| crystal | symmetry | functional | predicted VBM–CBM gap [eV] |
|---|---|---|---|
| Bi$_2$TeO$_6$ | P2$_1$/c, no. 14 | ML-hybrid DFT (HSE06) | 4.92 |
| WSrO$_4$ | C2/m, no. 12 | ML-G0W0 with spin-orbit coupling | 7.33 |
| Al2ZnSnSb6S3O24 | R3 | ML-hybrid DFT (HSE06) | 4.49 |
| Sr$_8$As$_5$Cl | I-4, no. 82 | ML-G0W0 with spin-orbit coupling | 2.20 |
| orthorhombic Ca3TeSeS | Imm2, orthorhombic | ML-hybrid DFT (HSE06) | 2.46 |
| SnIrPa | F-43m, no. 216 | ML-hybrid DFT (HSE06) | 0.75 |
| Ag$_2$GeO$_3$ | Amm2, no. 38 | ML-hybrid DFT (HSE06) | 1.28 |
| Cd$_2$LiK$_3$F$_9$ | P4/mmm, no. 123 | ML-hybrid DFT (HSE06) | 0.00 |
| LiGa$_2$O$_6$Sb | P-1, no. 2 | ML-hybrid DFT (HSE06) | 3.98 |
| GdFr$_2$KI$_6$ | C2, no. 5 | ML-hybrid DFT (HSE06) | 4.17 |
| Sn$_2$Ag$_4$In$_2$NaTe$_8$ | Cmcm, no. 63 | ML-hybrid DFT (HSE06) | 0.00 |
| PdCa$_4$S$_3$ | I422, no. 97 | ML-hybrid DFT (HSE06) | 1.49 |
| WAl$_2$Cu$_3$O$_6$ | C2/m, no. 12 | ML-hybrid DFT (HSE06) | 1.36 |
| PaCrGe$_2$O$_8$ | Fddd, no. 70 | ML-G0W0 with spin-orbit coupling | 4.03 |
| Hg$_2$CaSe$_3$ | Imm2, no. 44 | an ML model of an optimally tuned hybrid with spin-orbit coupling | 1.41 |
| MgC2 | P42/mnm | ML-hybrid DFT (HSE06) | 3.65 |
| VIn$_2$Na$_5$S$_8$ | P-42m, no. 111 | ML-GW (G0W0 from r2SCAN) | 2.95 |
| Bi$_2$SrO$_6$ | P-31m, no. 162 | an ML model of an optimally tuned hybrid with spin-orbit coupling | 3.36 |
| ZrU$_2$Rb$_3$O$_6$ | C2/m, no. 12 | ML-hybrid DFT (HSE06) | 0.00 |
| PdMnSi | Pnma, no. 62 | ML-hybrid DFT (HSE06) | 0.00 |
| Bi$_2$TeSe$_2$ | R3m, no. 160 | ML-HSE06+D3 | 0.82 |
| KNaTiF6 | P-1 | ML-hybrid DFT (HSE06) | 6.96 |
| HfZr2Pd4Bi4 | I-42m | ML-hybrid DFT (HSE06) | 0.57 |
| AgPS2 | R-3 | ML-hybrid DFT (HSE06) | 2.60 |
| In$_2$AlSc$_{26}$N$_{33}$ | P-1, no. 2 | ML-G0W0 with spin-orbit coupling | 1.38 |
| SiH$_2$O$_2$·HF | Pnma, no. 62 | ML-hybrid DFT (HSE06) | 7.53 |
| O$_{13}$H$_{14}$N$_2$ | P-1, no. 2 | ML-hybrid DFT (HSE06) | 5.30 |
| Ti$_3$Ca$_2$O$_8$ | C2/m, no. 12 | ML-GW (G0W0 from r2SCAN) | 4.87 |
| Ti16Sn3WO40 | P42/mcm | ML-hybrid DFT (HSE06) | 0.73 |
| MgMn3Se2O8 | Pbam | ML-hybrid DFT (HSE06) | 3.47 |
| V$_2$Mn$_2$BaO$_8$ | R-3, no. 148 | ML-hybrid DFT (HSE06) | 3.51 |
| NbAgO$_3$ | I4/m, no. 87 | ML-DD-r2SCANH with spin-orbit coupling | 4.06 |